A fitted model's guesses for real and hypothetical materials.

Within ML-r2SCAN meta-GGA, Ba₅Ru₂O₁₀ (No. 20) (remark: without LO-TO splitting) is found to have a maximum zone-center phonon frequency (no LO-TO splitting) of 731 cm^-1.
Within ML-r2SCAN+rVV10, BaCu₂SnS₄ (No. 152) (remark: without LO-TO splitting) is found to have a maximum zone-center phonon frequency (no LO-TO splitting) of 358 cm^-1.
Tb₂Zr₅O₁₃ (No. 146) was studied in ML-r2SCAN meta-GGA (remark: without LO-TO splitting), where its maximum zone-center phonon frequency (no LO-TO splitting) equals 739 cm^-1.
Within ML-r2SCAN meta-GGA, GeS2 (Ibam) (remark: without LO-TO splitting) is found to have a maximum zone-center phonon frequency (no LO-TO splitting) of 450 cm^-1.
Within ML-r2SCAN+rVV10, Ca₃Ti₄S₆O₂₄F₈ (No. 2) (remark: without LO-TO splitting) is found to have a maximum zone-center phonon frequency (no LO-TO splitting) of 1242 cm^-1.
Within ML-r2SCAN+U, Na₂NpF₆ (No. 29) (remark: without LO-TO splitting) is found to have a maximum zone-center phonon frequency (no LO-TO splitting) of 519 cm^-1.
Within ML-r2SCAN meta-GGA, ScCo₂Zn (No. 225) (remark: without LO-TO splitting) is found to have a maximum zone-center phonon frequency (no LO-TO splitting) of 276 cm^-1.
Within ML-r2SCAN meta-GGA, Nd6SbO12 (R-3) (remark: without LO-TO splitting) is found to have a maximum zone-center phonon frequency (no LO-TO splitting) of 634 cm^-1.
MgSnS2 (R-3m) was studied in ML-r2SCAN+rVV10 (remark: without LO-TO splitting), where its maximum zone-center phonon frequency (no LO-TO splitting) equals 285 cm^-1.
Within ML-r2SCAN+U, Gd(OH)₂Br (No. 11) (remark: without LO-TO splitting) is found to have a maximum zone-center phonon frequency (no LO-TO splitting) of 3775 cm^-1.
Within ML-r2SCAN+U, Ce₂AsBr₃ (No. 72) (remark: without LO-TO splitting) is found to have a maximum zone-center phonon frequency (no LO-TO splitting) of 216 cm^-1.
Na₂CuAs (No. 63) was studied in ML-r2SCAN meta-GGA (remark: without LO-TO splitting), where its maximum zone-center phonon frequency (no LO-TO splitting) equals 293 cm^-1.
Ca₆Co₃ScO₁₂ (No. 37) was studied in ML-r2SCAN+U (remark: without LO-TO splitting), where its maximum zone-center phonon frequency (no LO-TO splitting) equals 688 cm^-1.
Within ML-r2SCAN meta-GGA, MgZn₃Si₃As₆S (No. 146) (remark: without LO-TO splitting) is found to have a maximum zone-center phonon frequency (no LO-TO splitting) of 426 cm^-1.
LiGaMo₂O₈ (No. 205) was studied in ML-r2SCAN+rVV10 (remark: without LO-TO splitting), where its maximum zone-center phonon frequency (no LO-TO splitting) equals 1002 cm^-1.
Within ML-PBE0, Ba₃CaLa₈F₃₂ (No. 1) (remark: without LO-TO splitting) is found to have a maximum zone-center phonon frequency (no LO-TO splitting) of 440 cm^-1.